Estimated by a model fitted to DFT

| Compound | Space group | System | Theory | Diffusion barrier [eV] |
|---|---|---|---|---|
| Si3N4 | P63/m | Pd interstitial carrying total charge +1, β-phase | ML-r2SCAN | 0.24 |